Machine-learning estimates, not calculations

We ran ML-HSE06 on Y in place of one Al atom beside C at an O site in theta-Al2O3 (remark: shallow levels aren't counted) and found that its ε(+4/+3) − E_V is 1.33 eV.
When a Mn interstitial beside a K interstitial in zinc-blende BAs is calculated with ML-predicted HSE06 (remark: shallow levels aren't counted), the transition level above valence band (+1/0) is 1.7 eV.
When a single Ta atom replacing Al with one La atom in place of a host Al atom as its nearest neighbour in wurtzite AlN is calculated with ML-estimated HSE06 (remark: shallow levels aren't counted), the E(-1/-2) − E_VBM is 5.44 eV.
When Be occupying one Ga site in the first coordination shell of the W_In substitutional defect in InGaZnO4 (space group P2/m) (an ordered alloy) is calculated with ML-predicted HSE06 (remark: shallow levels aren't counted), the position of the +1/0 level above the VBM is 2.96 eV.